Surrogate-model predictions

| crystal | system | theory | complex binding energy for total charge +1 [eV] |
|---|---|---|---|
| sapphire (Al2O3) | nearest-neighbour pair of the Ti-on-Al substitution and Li substituting for Al | ML-predicted HSE06 | 0.5 |